Properties predicted by machine learning for known or invented materials (not simulated directly)

With ML-r2SCAN meta-GGA, we obtain for monoclinic Na3MoAs3 (Cc) (remark: without LO-TO splitting) a highest phonon wavenumber at q = 0 (without LO–TO splitting) of 336 cm^-1.

Calculations on the Zn0.5625Mg0.4375S0.125Se0.875/In0.0625Al0.9375P0.6875Sb0.3125 interface grown on GaAs(001) with ML-HSE06+SOC (remark: this method failed a lab check) yield a valence-band offset (Zn0.5625Mg0.4375S0.125Se0.875 minus In0.0625Al0.9375P0.6875Sb0.3125) of -1.34 eV.